Estimates, from a fitted model

For each compound: ML-estimated forbidden gap [eV]; ML-estimated ΔH_f [eV/atom]; ML-estimated Debye temperature [kelvin]; ML-estimated tensile modulus [gigapascals]
Sm4Te3S4 | 1.3 -1.93 220 63
YFeSe3 (Pnma) | 0.62 -1.24 240 70
Na0.6Cs0.4EuH3 | 1.9 -0.53 260 42
Cd4BiB6O2F25 | 5.9 -2.75 280 45
K2CdGe2Se6 | 2.2 -0.77 170 28
Cs1.8Rb0.2LiAsO4 (Cmc21) | 5.2 -2.04 230 38
Cu1.92O0.99Cl0.0054N0.0846 | 2.5 -0.52 200 30
Na2PdBr4 | 1.8 -1.27 160 20
KYTe2S6 | 1.9 -0.85 200 33
Pt3Bi1.94Sb0.06S6 | 0.77 -0.41 210 68
CsInSe1.94S0.06 | 2.6 -1.09 140 23
CsTi0.1W1.9O6 | 3.1 -2.31 300 110
BaSn3S4 | 1.8 -0.97 210 47
Ag2Hg3Se4 | 0.72 -0.20 140 37
Cu2GeSe0.86S2.14 | 1.5 -0.36 300 77
ZnIn2Se3S | 2.1 -0.75 220 51
Ag1.85Ba0.15CdO4 | 1.5 -0.60 300 100
As0.4Li0.88Se2.12 | 1.5 -0.59 210 31
Lu0.93Nd0.07VO4 | 3.7 -3.15 400 140
Fe2PO4 | 3.0 -2.01 470 110
InAg(MoO4)2 | 2.8 -1.74 300 76
CuIn0.9Ga0.1S2 | 1.5 -0.63 280 71
ZnSe0.97O0.03 | 2.5 -0.86 270 76
Na2Pb3C3O9F2 | 4.3 -1.76 280 61